| compound | space group | case | functional | remark | result |
|---|---|---|---|---|---|
| rhombohedral Sr3InCrO6 | R-3c, No. 167 | - | ML-r²SCAN+U and HSE06 | - | electronic dielectric constant 3.86 |
| a-Hf₁₄.₉In₁₂.₄Sn₈.₁O₆₄.₆ | - | - | ML-r2SCAN | a learned potential made the glass | ε(0) 16.9 |
| rhombohedral SiTeS | R-3c, No. 167 | - | ML-r²SCAN and r²SCAN+rVV10 | - | static dielectric constant κ 6.9 |
| amorphous Fe58Co15Zr12B15 alloy (at.%) | - | - | ML-r2SCAN | a learned potential made the glass | formation energy E_f -0.01 eV atom⁻¹ |
| rhombohedral Mg2FePO6 | R3, No. 146 | for T = 300 K | ML-r²SCAN+U | - | lattice thermal conductivity without isotope scattering 10.5 W/(m·K) |
| a-In26As6Te68 (at.%) | - | - | ML-r²SCAN+rVV10 | a learned potential made the glass | formation energy E_f -0.16 eV atom⁻¹ |
| monoclinic Ag2CdGeSe3S | Cm, No. 8 | neutral V_Ag, Ag-rich conditions | ML-r2SCAN | - | formation enthalpy 0.40 eV |
| tetragonal Th2BeC2 | I4/mmm, No. 139 | (001) surface plane | ML-r2SCAN | - | work function φ 2.67 eV |
| a-Ba52Te24S24 (at.%) | - | - | ML-r²SCAN+rVV10 | a learned potential made the glass | modulus of elasticity in tension 30.6 GPa |
| tetragonal Mg10Al3Tl3P22 | I-42d, No. 122 | temperature: 300 | ML-r²SCAN+rVV10 | - | direction-averaged phonon thermal conductivity of the isotopically pure crystal at 300 K from the Boltzmann transport equation with r2SCAN 1.80 W/(m·K) |
| I-42d ZnSiAs2(101) on P63/mmc MoS2(0001) | - | - | ML-r²SCAN+rVV10 | this method failed a lab check | work of separation 0.23 J m⁻² |
| orthorhombic Ca3SiO | Imma, No. 74 | B_Si | ML-HSE06 | further charges may be stable | donor level (+1/0) above E_v 0.01 eV |